Calculated results with some random noise added

{"formula": "zinc-blende CdTe", "sg": "F-43m, no. 216", "case": "S_i migration, neutral", "xc": "approximate r2SCAN", "remark": "The final single points moved r2SCAN's barrier by +0.14 eV, so it depends on the k-points, or on which electronic state a run finds", "3D migration barrier [eV]": 0.3}